Machine-learning estimates for materials that may not exist:

| formula | theory | remark | form. energy [eV per atom] |
|---|---|---|---|
| amorphous Si₂₆.₈Ta₈O₄₈.₂N₁₆.₉ | ML-r2SCAN | a learned potential made the glass | -2.33 |
| amorphous Se-Sb-Ge (14 at.% Sb and 9 at.% Ge, balance Se) | ML-r2SCAN+D3 | a learned potential made the glass | -0.07 |
| amorphous Si₃₀.₁Ti₄.₄Al₂.₂O₄₄.₉N₁₈.₃ | ML-r2SCAN | a learned potential made the glass | -2.31 |
| amorphous silicon strontium yttrium oxide (Si₀.₆₃Sr₀.₃₄Y₀.₀₃O₁.₆₄₅) | ML-r2SCAN | a learned potential made the glass | -3.10 |